{"compound": "Ca3Pt2Ni4", "space_group": "C2/m", "method": "ML-r2SCAN", "rms Fermi velocity [×10⁵ m/s]": 3.22}